# A fitted model's guesses for known or invented materials (not first-principles results)

CaHfO3/PbGe0.75Hf0.25O3 heterostructure, pseudomorphic on YInO3(001) | an ML model of a dielectric-dependent hybrid + spin-orbit coupling (remark: this method failed a lab check) | barrier height for electrons going from CaHfO3 to PbHf0.25Ge0.75O3: -2.51 eV
Sr0.5Ba0.5HfO3/PbTiO3 heterostructure, pseudomorphic on LaInO3(001) | an ML model of a dielectric-dependent hybrid + spin-orbit coupling (remark: this method failed a lab check) | barrier height for electrons going from Ba0.5Sr0.5HfO3 to PbTiO3: -2.28 eV
KNbO3/KNb0.5Ta0.5O3 heterostructure, pseudomorphic on CaZr0.5Ge0.5O3(001) | an ML model of a dielectric-dependent hybrid + spin-orbit coupling (remark: this method failed a lab check) | barrier height for electrons going from KNbO3 to KTa0.5Nb0.5O3: 0.29 eV
β-Al1.25In0.5Ga0.25O3/β-In0.25Ga1.75O3 on β-Ga2O3(010) | an ML model of a dielectric-dependent hybrid + spin-orbit coupling (remark: this method failed a lab check) | barrier height for electrons going from β-Al1.25In0.5Ga0.25O3 to β-In0.25Ga1.75O3: -0.63 eV
β-Al1.25In0.5Ga0.25O3/β-In0.5Al0.5GaO3 heterostructure, pseudomorphic on β-Al0.5Ga1.5O3(−201) | an ML model of a dielectric-dependent hybrid + spin-orbit coupling (remark: this method failed a lab check) | barrier height for electrons going from β-Al1.25In0.5Ga0.25O3 to β-Al0.5In0.5GaO3: -0.52 eV
β-Ga1.75In0.25O3/β-AlGaO3 heterostructure, pseudomorphic on β-Al0.5Ga1.5O3(010) | an ML model of a dielectric-dependent hybrid + spin-orbit coupling (remark: this method failed a lab check) | barrier height for electrons going from β-In0.25Ga1.75O3 to β-AlGaO3: 1.39 eV
SrSn0.25Hf0.75O3/BaTi0.75Hf0.25O3 heterostructure, pseudomorphic on LaAl0.25Sc0.75O3(001) | an ML model of a dielectric-dependent hybrid + spin-orbit coupling (remark: this method failed a lab check) | barrier height for electrons going from SrHf0.75Sn0.25O3 to BaHf0.25Ti0.75O3: -2.64 eV
Y0.5Bi0.5Sc0.5In0.5O3/BiIn0.75Sc0.25O3 heterostructure, pseudomorphic on CaTiO3(001) | an ML model of a dielectric-dependent hybrid + spin-orbit coupling (remark: this method failed a lab check) | barrier height for electrons going from Y0.5Bi0.5Sc0.5In0.5O3 to BiSc0.25In0.75O3: -0.62 eV